1. Ge0.5Se0.33Sb0.17 glass: ML-r2SCAN+rVV10 (remark: a learned potential made the glass) average coordination number 3.2
2. W0.51B0.45Si0.04 glass: ML-r2SCAN meta-GGA (remark: a learned potential made the glass) average coordination number 10.8
3. Se0.52Sb0.34S0.14 glass: ML-r2SCAN+rVV10 (remark: a learned potential made the glass) average coordination number 2.5
4. Si0.3Se0.26In0.25Ga0.19 glass: ML-r2SCAN+rVV10 (remark: a learned potential made the glass) average coordination number 3.9
5. C0.65Nb0.25N0.1 glass (density 2.234 g/cm³): ML-r2SCAN+rVV10 (remark: a learned potential made the glass; the potential biases the coordination) average coordination number 3.7
6. amorphous Sb49S22Ti29: ML-r2SCAN+rVV10 (remark: a learned potential made the glass) average coordination number 5.3
7. glassy Co0.74Ta0.18B0.08: ML-r2SCAN meta-GGA (remark: a learned potential made the glass) average coordination number 12.3
8. glassy B0.34Co0.32Ni0.23Ta0.11: ML-r2SCAN meta-GGA (remark: a learned potential made the glass) average coordination number 11.6
9. As0.5Ge0.34Te0.16 glass: ML-r2SCAN+rVV10 (remark: a learned potential made the glass) average coordination number 3.2
10. Se0.77As0.12Te0.11 glass: ML-r2SCAN+rVV10 (remark: a learned potential made the glass) average coordination number 2.1
11. Ta0.35N0.26Nb0.2B0.19 glass (density 2.934 g/cm³): ML-r2SCAN+rVV10 (remark: a learned potential made the glass; the potential biases the coordination) average coordination number 6.6
12. glassy Zr0.74Ni0.13Ti0.07Al0.06: ML-r2SCAN meta-GGA (remark: a learned potential made the glass) average coordination number 12.3